Neural-network predictions for possibly hypothetical materials

According to ML-RPBE, the (11-20) surface of Ce2Co15Ga2 (space group R-3m) has an energy of hydrogen adsorption with the revised Perdew–Burke–Ernzerhof (RPBE) functional of -0.65 eV.

At the ML-RPBE level, the (210) CaV2SnAu6 surface (space group Pnma) shows an energy of nitrogen adsorption with the revised Perdew–Burke–Ernzerhof (RPBE) functional of -0.22 eV.